Estimated by a model fitted to DFT

Within ML-estimated r²SCAN+rVV10, Fm-3m YH2(110) on Pm-3m TbHg(110) is found to have an interfacial work of separation of 2.06 J m-2.
Cu(100) [Fm-3m] on a CuAu3(100) [Pm-3m] substrate was studied in ML-estimated r²SCAN+rVV10, where its interfacial work of separation equals 3.24 J m-2.
Ccce AuSn4(010) on Cmc21 WP2(010) was studied in ML-estimated r²SCAN+rVV10, where its interfacial work of separation equals 0.9 J m-2.
CsAu(110) [Pm-3m] on a GaSb(100) [F-43m] substrate was studied in ML-estimated r²SCAN+rVV10, where its interfacial work of separation equals 0.74 J m-2.
Within ML-estimated r²SCAN+rVV10, Pm-3m VTc(110) on P63/mmc Sr(0001) is found to have an interfacial work of separation of 2.21 J m-2.
Within ML-estimated r²SCAN+rVV10, CaAg(010) [Cmcm] on a BaGeF6(11-20) [R-3m] substrate (remark: this method failed a lab check: work of separation) is found to have an interfacial work of separation of 0.7 J m-2.
ErMg(111) [Pm-3m] on a TaAs2(10-1) [C2/m] substrate was studied in ML-estimated r²SCAN+rVV10, where its interfacial work of separation equals 2.87 J m-2.
ZrGe(001) [Pnma] on a Be(10-10) [P6_3/mmc] substrate was studied in ML-estimated r²SCAN+rVV10, where its interfacial work of separation equals 2.53 J m-2.
Within ML-estimated r²SCAN+rVV10, Nb(100) [Im-3m] on a Ti3AlN(100) [Pm-3m] substrate is found to have an interfacial work of separation of 3.6 J m-2.
Within ML-estimated r²SCAN+rVV10, LaAsTe(001) [Pnma] on a BaF2(111) [Fm-3m] substrate is found to have an interfacial work of separation of 0.75 J m-2.
Within ML-estimated r²SCAN+rVV10, Ta2C(10-10) [P-3m1] on a HfGeO4(001) [I4_1/a] substrate (remark: this method failed a lab check: work of separation) is found to have an interfacial work of separation of 3.07 J m-2.
the Ag(111)–TaC(110) interface was studied in ML-estimated r²SCAN+rVV10 (remark: this method has passed no lab check, and failed one on pairs that react), where its interfacial work of separation equals 2.76 J m-2.
Within ML-estimated r²SCAN+rVV10, Ag(110) [Fm-3m] on an Ag3PS4(010) [Pmn2_1] substrate (remark: this method failed a lab check: work of separation) is found to have an interfacial work of separation of 1.02 J m-2.
ThGe(100) [Fm-3m] on a V5Si3(100) [I4/mcm] substrate was studied in ML-estimated r²SCAN+rVV10, where its interfacial work of separation equals 3.03 J m-2.
the CuAu(101)–α-silicon nitride-type Si3N4(0001) interface was studied in ML-estimated r²SCAN+rVV10 (remark: this method failed its lab check), where its interfacial work of separation equals 1.17 J m-2.
Within ML-estimated r²SCAN+rVV10, the Y(0001)–W-terminated WC(0001) interface (remark: this method has passed no lab check, and failed one on pairs that react) is found to have an interfacial work of separation of 3.22 J m-2.